ML estimates for known or invented materials (not first-principles results).

formula; space group; theory; surface energy per unit area [J/m2]
Al₃BaPd₃Si₃(112̄0) slab; P3m1; ML-r²SCAN; 1.0